Crystal	Space group	Functional	Remark	Result
HfSi2 on ZnSe(110)	-	ML-r2SCAN	-	γ<sub>int</sub> 0.34 J m-2
AgPt<sub>3</sub>Ge<sub>4</sub>	P2<sub>1</sub>/m	ML-PBEsol	-	enthalpy of formation -0.35 eV per atom
Ag<sub>2</sub>Mn<sub>3</sub>Ca<sub>3</sub>O<sub>12</sub>	P-1	ML-r2SCAN+U	-	rigidity modulus 31.5 GPa
a-Al<sub>2</sub>O<sub>3</sub>/CdNi interface, with 7 O/nm² at the interface	-	ML-r2SCAN	a learned potential made the glass; this method failed a lab check	Φ<sub>m</sub>,eff 5.24 eV